Approximate values from a learned model for materials that may not exist.

When intermetallic Ca6Zn2Ga [Immm, no. 71] is calculated with ML-r2SCAN meta-GGA, the spectral reflectance R(λ) at 550 nm is 66.5 %.